According to ML-DFT-HSE06, Tl4ThS4 (C2/m) has an estimated E_gap of 2.13 eV.
According to ML-DFT-r2SCAN, the V5MoGeSi(100) surface (Pmm2) has a surface energy per unit area of 2.55 J/m².
According to ML-DFT-r2SCAN, BaPd3Ag2 (P6/mmm) has a shear modulus μ of 38.1 GPa.
According to an ML model of the study of a defect (r²SCAN, against HSE06's band edges), the La interstitial in bismuth orthovanadate (Cm) (remark: further charges may be stable) has a defect formation enthalpy at mid-gap E_F under the growth conditions most favourable to the defect of 1.84 eV.
At the ML-r²SCAN+rVV10 level, SrZnOTe (P63mc) (at 300 K) shows a κ_L (isotopically pure) of 5.0 W/mK.
According to ML-DFT-r2SCAN, the interchange of one B atom and one Rh atom in YRhB4 (Pbam) (charge: 0) has a formation energy of a close antisite pair of 2.90 eV.
At the ML-DFT-r2SCAN level, ScMg4Ag3Nb2 (P4/mmm) shows an incompressibility of 78 GPa.
At the ML-RPBE level, the platinum silicide(210) surface (Pnma) shows a DFT-RPBE adsorption energy E_ads of H of -0.47 eV.
According to ML-DFT-r2SCAN, a-Si0.77N0.17O0.06 (ρ = 2.475 g/cm³) (remark: a learned potential made the glass) has an ε_s of 15.4.
At the ML-DFT-HSE06 level, calcium pyroniobate (C2/m) shows an electronic contribution to the dielectric constant of 3.21.
At the ML-r²SCAN+rVV10 level, SrMg2O3 (Immm) shows a hole effective mass m_h* of 1.29 m0.
At the ML-r²SCAN+rVV10 level, AgAsSe2Br (P-1) shows a hole effective mass m_h* of 1.31 m0.
According to ML-r²SCAN+D3, a-Se0.62Sb0.22Ge0.16 (remark: a learned potential made the glass) has an E_form of -0.19 eV/atom.
According to ML-DFT-r2SCAN, the ScSiBO5(11-1) surface (P2_1/c) has a surface energy per unit area of 0.95 J/m².
According to ML-r²SCAN+U, Cd4OF6 (C2/c) has a CBM effective mass of 0.36 m0.
At the ML-DFT-r2SCAN level, Rb2K4CdP2Te (R-3m) shows an electronic part of the relative permittivity at the r²SCAN level of 4.24.